Formula & Functional & Remark & Result \\
\hline
Si–amorphous Ta$_{0.7}$In$_{0.3}$O$_{2.2}$ interface & ML-r²SCAN with hybrid band edges & a learned potential made the glass; this method failed a lab check & conduction band step from Si to Ta$_{0.7}$In$_{0.3}$O$_{2.2}$ 0.62 eV \\
GaN–amorphous AlYO$_3$ interface & ML-r²SCAN with hybrid band edges & a learned potential made the glass; this method failed a lab check & conduction band step from GaN to AlYO$_3$ 1.90 eV \\
amorphous Hf0.7B0.3O1.13N0.48 on GaN & ML-r²SCAN with hybrid band edges & a learned potential made the glass; this method failed a lab check & conduction band step from GaN to Hf$_{0.7}$B$_{0.3}$O$_{1.13}$N$_{0.48}$ 1.63 eV \\
1L-MoS$_2$–amorphous Hf$_{0.7}$Ti$_{0.3}$O$_2$ interface & ML-r²SCAN with hybrid band edges & a learned potential made the glass; this method failed a lab check & conduction band step from MoS$_2$ to Hf$_{0.7}$Ti$_{0.3}$O$_2$ 1.52 eV \\